Properties predicted by machine learning for possibly hypothetical materials (not simulated directly):

Compound & Theory & Remark & Result \\
\hline
Na0.5Ag0.5TaO3/Sr0.5Pb0.5HfO3 on SrSnO3(001) & an ML model of a dielectric-dependent hybrid + spin-orbit coupling & this method failed a lab check & barrier height for electrons going from Na$_{0.5}$Ag$_{0.5}$TaO$_3$ to Sr$_{0.5}$Pb$_{0.5}$HfO$_3$ 1.07 eV \\
PbHfO$_3$/KNb$_{0.5}$Ta$_{0.5}$O$_3$, (001) orientation, at the in-plane lattice constant of PbHfO$_3$ & an ML model of a dielectric-dependent hybrid + spin-orbit coupling & this method failed a lab check & barrier height for electrons going from PbHfO$_3$ to KTa$_{0.5}$Nb$_{0.5}$O$_3$ -1.02 eV \\
β-Al$_{0.75}$In$_{0.5}$Ga$_{0.75}$O$_3$/β-Ga$_{1.25}$Al$_{0.75}$O$_3$, (001) orientation, at the in-plane lattice constant of β-Al$_{0.5}$Ga$_{1.5}$O$_3$ & an ML model of a dielectric-dependent hybrid + spin-orbit coupling & this method failed a lab check & barrier height for electrons going from β-Al$_{0.75}$In$_{0.5}$Ga$_{0.75}$O$_3$ to β-Al$_{0.75}$Ga$_{1.25}$O$_3$ 0.65 eV \\
LaLuO$_3$/Ca$_{0.5}$Ba$_{0.5}$SnO$_3$, (001) orientation, at the in-plane lattice constant of SrTiO$_3$ & an ML model of a dielectric-dependent hybrid + spin-orbit coupling & this method failed a lab check & barrier height for electrons going from LaLuO$_3$ to Ba$_{0.5}$Ca$_{0.5}$SnO$_3$ -3.44 eV \\
Ca$_{0.5}$Ba$_{0.5}$TiO$_3$/CaSnO$_3$, (001) orientation, at the in-plane lattice constant of Ba$_{0.5}$Ca$_{0.5}$TiO$_3$ & an ML model of a dielectric-dependent hybrid + spin-orbit coupling & this method failed a lab check & barrier height for electrons going from Ba$_{0.5}$Ca$_{0.5}$TiO$_3$ to CaSnO$_3$ 0.67 eV \\
β-Ga$_{0.5}$Al$_{1.5}$O$_3$/β-In$_{0.5}$Al$_{0.5}$GaO$_3$, (−201) orientation, at the in-plane lattice constant of β-Ga$_2$O$_3$ & an ML model of a dielectric-dependent hybrid + spin-orbit coupling & this method failed a lab check & barrier height for electrons going from β-Al$_{1.5}$Ga$_{0.5}$O$_3$ to β-Al$_{0.5}$In$_{0.5}$GaO$_3$ -1.12 eV \\
Sr0.5Ca0.5SnO3/CaTi0.75Ge0.25O3 on Ba0.5Sr0.5Sn0.25Ge0.75O3(001) & an ML model of a dielectric-dependent hybrid + spin-orbit coupling & this method failed a lab check & barrier height for electrons going from Sr$_{0.5}$Ca$_{0.5}$SnO$_3$ to CaTi$_{0.75}$Ge$_{0.25}$O$_3$ -0.21 eV \\
β-Al$_{0.25}$In$_{0.5}$Ga$_{1.25}$O$_3$/β-Al$_{1.25}$In$_{0.25}$Ga$_{0.5}$O$_3$, (−201) orientation, at the in-plane lattice constant of β-Ga$_2$O$_3$ & an ML model of a dielectric-dependent hybrid + spin-orbit coupling & this method failed a lab check & barrier height for electrons going from β-Al$_{0.25}$In$_{0.5}$Ga$_{1.25}$O$_3$ to β-Al$_{1.25}$In$_{0.25}$Ga$_{0.5}$O$_3$ 0.80 eV \\
BaGe$_{0.25}$Ti$_{0.75}$O$_3$/Na$_{0.5}$K$_{0.5}$NbO$_3$, (001) orientation, at the in-plane lattice constant of SrTiO$_3$ & an ML model of a dielectric-dependent hybrid + spin-orbit coupling & this method failed a lab check & barrier height for electrons going from BaTi$_{0.75}$Ge$_{0.25}$O$_3$ to K$_{0.5}$Na$_{0.5}$NbO$_3$ -0.49 eV \\
La0.5Bi0.5LuO3/La0.5Y0.5ScO3 on LaInO3(001) & an ML model of a dielectric-dependent hybrid + spin-orbit coupling & this method failed a lab check & barrier height for electrons going from La$_{0.5}$Bi$_{0.5}$LuO$_3$ to La$_{0.5}$Y$_{0.5}$ScO$_3$ 1.33 eV \\
Sr$_{0.5}$Pb$_{0.5}$Hf$_{0.5}$Ge$_{0.5}$O$_3$/CaHfO$_3$, (001) orientation, at the in-plane lattice constant of GdScO$_3$ & an ML model of a dielectric-dependent hybrid + spin-orbit coupling & this method failed a lab check & barrier height for electrons going from Sr$_{0.5}$Pb$_{0.5}$Hf$_{0.5}$Ge$_{0.5}$O$_3$ to CaHfO$_3$ 1.48 eV \\
CaHfO$_3$/Bi$_{0.5}$La$_{0.5}$ScO$_3$, (001) orientation, at the in-plane lattice constant of SrZr$_{0.5}$Ti$_{0.5}$O$_3$ & an ML model of a dielectric-dependent hybrid + spin-orbit coupling & this method failed a lab check & barrier height for electrons going from CaHfO$_3$ to La$_{0.5}$Bi$_{0.5}$ScO$_3$ -1.63 eV \\